Values estimated by a neural network for known or invented materials (not first-principles results):

ML-r²SCAN run on monoclinic BeCuAgSnS4 [#3] finished: bulk modulus under hydrostatic loading = 71 GPa
ML-r²SCAN run on triclinic Li2Zn2Se3 [#2] finished: cohesive energy (E_coh) = 2.99 eV atom⁻¹
ML-r²SCAN run on hexagonal Co3Ni3Rh [#176] finished: magnetic polarization J = 1.317 T
ML-r²SCAN run on tetragonal Sc2Au5ZnB2 [#127] finished: minimum unscreened plasma energy over polarizations = 3.65 eV